These calculated values have been blurred a little, so none is exact

Formula & Symmetry & Case & Functional & Remark & Result \\
\hline
monoclinic HfO₂ & P2₁/c, No. 14 & calcium-niobium pair (Ca_Hf–Nb_Hf) & approximate hybrid DFT (HSE06) & - & transition level above valence band (-2/-3) 5.04 eV \\
monoclinic ZrO₂ & - & gallium-fluorine pair (Ga_Zr–Fᵢ) & approximate hybrid DFT (HSE06) & - & transition level above valence band (0/-2) 1.9 eV \\
4H-SiC & - & vanadium substitutional on silicon next to a hydrogen interstitial defect & approximate hybrid DFT (HSE06) & - & binding energy (positive if they attract) (vanadium_Si(-1) + H_i(+1) → vanadium_Si–H_i(0)) 2 eV \\
GaN & - & magnesium-vacancy pair (Mg_Ga–V_Ga) & approximate hybrid DFT (HSE06) & the host may rearrange around Mg_Ga–v_Ga(0); Mg_Ga–v_Ga can rearrange into a lower defect & binding energy (positive if they attract) (between neutral defects) 1.56 eV \\